Estimates for ideal, clean interfaces

At the estimated r2SCAN+rVV10 level, a P4/mbm V₃B₂(100)/P4̄2₁c Pd₄Se(100) junction shows a work per unit area to separate the interface into two free surfaces of 4.99 J/m².

At the estimated r2SCAN+rVV10 level, Pnma ThSe2(001) on P-3m1 Sm2O2S(0001) shows a work per unit area to separate the interface into two free surfaces of 0.98 J/m².

According to estimated r2SCAN+rVV10, Sr(111) on a wolframite-type ZnWO₄(010) substrate (remark: this method failed a lab check: a work of adhesion's change between two substrates) has a reversible work per unit area to separate the interface into two free surfaces of 1.63 J/m².

At the estimated r2SCAN+rVV10 level, a Fm3̄m Rh(110)/Fm3̄m SrO(100) junction (remark: this method failed a lab check: work of separation) shows a work per unit area to separate the interface into two free surfaces of 1.36 J/m².

According to estimated r2SCAN+rVV10, a Pm3̄m SmRh(100)/Pm3̄m ScAl₃(111) junction has a work per unit area to separate the interface into two free surfaces of 3.79 J/m².

At the estimated r2SCAN+rVV10 level, a Fm3̄m NdSb(100)/Pm3̄m Ni₃Si(100) junction shows a work per unit area to separate the interface into two free surfaces of 2.66 J/m².

According to estimated r2SCAN+rVV10, an I4₁/amd TiO₂(112)/R3̄m CaCN₂(011̄2) junction has a work per unit area to separate the interface into two free surfaces of 0.69 J/m².

According to estimated r2SCAN+rVV10, Ba(110) on a rock salt-type ZrN(110) substrate (remark: this method has passed no lab check, and failed one on pairs that react) has a reversible work per unit area to separate the interface into two free surfaces of 2.04 J/m².

According to estimated r2SCAN+rVV10, In(101) on a CuAl2-type Ni₂B(101) substrate (remark: this method has passed no lab check, and failed one on pairs that react) has a reversible work per unit area to separate the interface into two free surfaces of 2.67 J/m².

According to estimated r2SCAN+rVV10, an I4/mcm Hf₂Si(101)/P6̄m2 WC(112̄0) junction has a work per unit area to separate the interface into two free surfaces of 4.95 J/m².

At the estimated r2SCAN+rVV10 level, a Pnnm CrB₄(101)/Pnma PtGe(001) junction shows a work per unit area to separate the interface into two free surfaces of 2.37 J/m².

At the estimated r2SCAN+rVV10 level, a P4/mmm NbRu(101)/I4/mcm Zr₂Ni(211) junction shows a work per unit area to separate the interface into two free surfaces of 4.25 J/m².

According to estimated r2SCAN+rVV10, P6/mmm MgB2(10-11) on F-43m AlAs(110) (remark: this method failed a lab check: work of separation) has a work per unit area to separate the interface into two free surfaces of 1.32 J/m².

At the estimated r2SCAN+rVV10 level, a P2₁/m HfSe₃(101̄)/P6₃/mmc BaAgSb(101̄0) junction shows a work per unit area to separate the interface into two free surfaces of 0.93 J/m².

At the estimated r2SCAN+rVV10 level, an I4₁/amd Mg₂NF(001)/P2₁2₁2₁ As₂O₅(100) junction shows a work per unit area to separate the interface into two free surfaces of 1.99 J/m².

According to estimated r2SCAN+rVV10, a Pm3̄m MgPd(110)/P6₃/mmc Mg(101̄1) junction has a work per unit area to separate the interface into two free surfaces of 1.95 J/m².

According to estimated r2SCAN+rVV10, a Fm3̄m Pd(100)/Cmcm CaAg(111) junction has a work per unit area to separate the interface into two free surfaces of 3.2 J/m².

At the estimated r2SCAN+rVV10 level, a Fm3̄m LuS(100)/P4̄m2 AlInAs₂(112) [zincblende (110)] junction (remark: this method failed a lab check: work of separation) shows a work per unit area to separate the interface into two free surfaces of 1.01 J/m².

At the estimated r2SCAN+rVV10 level, a Fm3̄m ThN(111)/I4/mcm Mo₅Si₃(101) junction shows a work per unit area to separate the interface into two free surfaces of 3.5 J/m².

According to estimated r2SCAN+rVV10, a Fm3̄m Cu(100)/Pm3̄m Ti₃AlN(100) junction has a work per unit area to separate the interface into two free surfaces of 3.06 J/m².

According to estimated r2SCAN+rVV10, a Pm3̄m TaIr₃(100)/P2₁2₁2 Pd₇Se₄(010) junction has a work per unit area to separate the interface into two free surfaces of 3.62 J/m².

At the estimated r2SCAN+rVV10 level, CoAl(110) on MgCO3(10−14) (calcite structure) (remark: this method failed a lab check: a work of adhesion's change between two substrates) shows a reversible work per unit area to separate the interface into two free surfaces of 0.47 J/m².

At the estimated r2SCAN+rVV10 level, a Cmce Ba₂PdF₆(100)/P4̄3n Ag₃PO₄(100) junction shows a work per unit area to separate the interface into two free surfaces of 0.89 J/m².

According to estimated r2SCAN+rVV10, a R3m NiS(101̄1)/C2/c LaNbO₄(010) junction (remark: this method failed a lab check: work of separation) has a work per unit area to separate the interface into two free surfaces of 0.42 J/m².